ML estimates

VIr3(110) (Pm-3m)/SnO2(110) (P42/mnm) junction; ML-r2SCAN+rVV10 (remark: this method failed a lab check); interfacial work of separation: 2.28 J/m²